Surrogate-model predictions

Crystal	Functional	Remark	Result
Pm-3m RuAl(100) on Fd-3m PrMg2(111)	estimated r2SCAN+rVV10	-	ideal work of separation (W_sep) 4.36 J/m^2
rhombohedral GeSb2Te4(0001) with a cubic Laves phase LuIr2(100) overlayer	estimated r2SCAN+rVV10	this method failed a lab check: work of separation	ideal work of separation (W_sep) 1.59 J/m^2
tetragonal TaO2(100) with a CrSi2-type NbGe2(10-11) overlayer	estimated r2SCAN+rVV10	-	ideal work of separation (W_sep) 1.86 J/m^2
cubic Si(111) with a cubic MgAg(111) overlayer	estimated r2SCAN+rVV10	this method failed a lab check: work of separation	ideal work of separation (W_sep) 2.34 J/m^2
interface between La(001) and Nb2C(0001) (anti-CdI2 type)	estimated r2SCAN+rVV10	this method has passed no lab check, and failed one on pairs that react	separation work 2.89 J/m^2
monoclinic TaON(100) with a β-TeO3(01-12) overlayer	estimated r2SCAN+rVV10	-	ideal work of separation (W_sep) 2.51 J/m^2
I4/mmm In(001) on Pnma SnS(100)	estimated r2SCAN+rVV10	this method failed a lab check: work of separation	ideal work of separation (W_sep) 0.45 J/m^2
interface between Pt(001) and BeO(10−10) (wurtzite type)	estimated r2SCAN+rVV10	this method failed a lab check: a work of adhesion's change between two substrates	separation work 0.86 J/m^2
orthorhombic PbBr2(001) with a rhombohedral RbLuSe2(10-14) overlayer	estimated r2SCAN+rVV10	-	ideal work of separation (W_sep) 0.43 J/m^2
I4/mcm Hf2Si(211) on Fm-3m MgO(100)	estimated r2SCAN+rVV10	this method failed a lab check: work of separation	ideal work of separation (W_sep) 1.12 J/m^2
oP10-CrB4(100) with a TiSi2(010) (Cmcm) overlayer	estimated r2SCAN+rVV10	-	ideal work of separation (W_sep) 4.47 J/m^2
cubic AlAs(111)A with a hexagonal Mo2GaC(0001) overlayer	estimated r2SCAN+rVV10	this method failed a lab check: work of separation	ideal work of separation (W_sep) 2.79 J/m^2
tetragonal Pb2ZrTiO6(110) [perovskite (100)] with a ReO3-type UO3(100) overlayer	estimated r2SCAN+rVV10	-	ideal work of separation (W_sep) 1.13 J/m^2
scheelite HfGeO4(112) with a trigonal CaMg2N2(0001) overlayer	estimated r2SCAN+rVV10	-	ideal work of separation (W_sep) 2.05 J/m^2
NaCl-type LiI(111) with a trigonal CaSb2O6(10-12) overlayer	estimated r2SCAN+rVV10	-	ideal work of separation (W_sep) 0.76 J/m^2
Pa-3 CuS2(100) on Fd-3m Ge(110)	estimated r2SCAN+rVV10	this method failed a lab check: work of separation	ideal work of separation (W_sep) 1.14 J/m^2
marcasite-type NiSb2(010) with a Cu3Au-type VIr3(100) overlayer	estimated r2SCAN+rVV10	-	ideal work of separation (W_sep) 3.44 J/m^2
rhombohedral GeTe(11-20) with a cubic LaPb3(110) overlayer	estimated r2SCAN+rVV10	this method failed a lab check: work of separation	ideal work of separation (W_sep) 0.93 J/m^2
R-3m NaTlO2(10-14) on F-43m ZnSe(110)	estimated r2SCAN+rVV10	-	ideal work of separation (W_sep) 0.47 J/m^2
trigonal BaMg2P2(0001) with a tetragonal Pd4Se(001) overlayer	estimated r2SCAN+rVV10	this method failed a lab check: work of separation	ideal work of separation (W_sep) 2.58 J/m^2
Pnma Ni2Ge(100) on P63/mmc Cd(10-11)	estimated r2SCAN+rVV10	-	ideal work of separation (W_sep) 2.05 J/m^2
γ-Ni(111) with a B2 HoHg(110) overlayer	estimated r2SCAN+rVV10	-	ideal work of separation (W_sep) 3.13 J/m^2
t-ZrO2(101) with a cubic CoSi2(111) overlayer	estimated r2SCAN+rVV10	this method failed a lab check: work of separation	ideal work of separation (W_sep) 1.79 J/m^2
hexagonal GaN(10-10) with a tetragonal ZrSiSe(001) overlayer	estimated r2SCAN+rVV10	this method failed a lab check: work of separation	ideal work of separation (W_sep) 0.49 J/m^2
rhombohedral RbDyS2(0001) with a wurtzite CuI(0001)B overlayer	estimated r2SCAN+rVV10	-	ideal work of separation (W_sep) 0.26 J/m^2
rhombohedral MoS2(0001) with a hexagonal NbN(10-10) overlayer	estimated r2SCAN+rVV10	this method failed a lab check: work of separation	ideal work of separation (W_sep) 0.48 J/m^2
Pm-3m YPd3(110) on P63/mcm Hf5Ge3(10-10)	estimated r2SCAN+rVV10	-	ideal work of separation (W_sep) 4.26 J/m^2
orthorhombic PdF4(100) with a hexagonal MoSe2(0001) overlayer	estimated r2SCAN+rVV10	-	ideal work of separation (W_sep) 0.82 J/m^2
cubic ZnGa2O4(100) with a monoclinic ZrTe3(001) overlayer	estimated r2SCAN+rVV10	this method failed a lab check: work of separation	ideal work of separation (W_sep) 0.38 J/m^2
hexagonal LaSeF(0001) with a monoclinic As2Te3(001) overlayer	estimated r2SCAN+rVV10	-	ideal work of separation (W_sep) 0.52 J/m^2
cubic CoSi(110) with a tetragonal Ti3Ge(110) overlayer	estimated r2SCAN+rVV10	-	ideal work of separation (W_sep) 3.12 J/m^2
face-centered cubic Al(100) with a tetragonal Nb5Si3(100) overlayer	estimated r2SCAN+rVV10	-	ideal work of separation (W_sep) 3.55 J/m^2